Estimated by a model fitted to DFT

Within ML-HSE06, In on Sn's site next to interstitial Cl in rutile SnO2 is found to have a binding energy at E_F = the conduction band's bottom of 0.76 eV.
Within ML-predicted HSE06, a complex of one I atom in place of a host O atom and the Al vacancy at nearest-neighbour separation in theta-Al2O3 (remark: shallow levels aren't counted) is found to have an energy of the 0/-1 transition above the valence band top of 2.66 eV.
A Ta_Hf substitution paired with an extra, interstitial Li atom in HfZrO4 (Pc) (an ordered alloy) was studied in ML-predicted HSE06, where its binding energy for Ta_Hf(-1) + Li_i(+1) → Ta_Hf–Li_i(0) equals 0.48 eV.
The Re_In-F_i pair in crystalline InGaZnO4, with Ga and Zn ordered in rows was studied in surrogate HSE06, where its neutral-state association energy equals 2.63 eV.
The nearest-neighbour configuration of the As_N substitutional defect and C substituting for N in 2H-AlN was studied in ML-HSE06, where its reaction energy gain for As_N(0) + C_N(-1) → As_N–C_N(-1) equals 0.11 eV.
The Be_Ge-Zr_Ge pair in rutile GeO2 was studied in ML-predicted HSE06, where its binding energy (positive if they attract) (Be_Ge(0) + Zr_Ge(0) → Be_Ge–Zr_Ge(0)) equals 0.45 eV.
Co_i, q = +2 in HfO2 (Pca21) (polar orthorhombic) was studied in surrogate r2SCAN, where its hopping barrier for long-range diffusion equals 2.46 eV.
Rhenium migration by the vacancy mechanism in CaF2 (Fm-3m) (fluorite-type, on Ca's site, paired with a vacancy of Ca, charge 0) was studied in ML-r2SCAN, where its migration barrier equals 2.79 eV.